Values estimated by a neural network for possibly hypothetical materials (not simulated directly)

Within ML-r2SCAN+rVV10 shifted to the HSE06 gap, CsNaTl3AsCl6 in P2_1 is found to have a photon energy at which the direct absorption coefficient reaches 10 μm⁻¹ of 3.17 eV.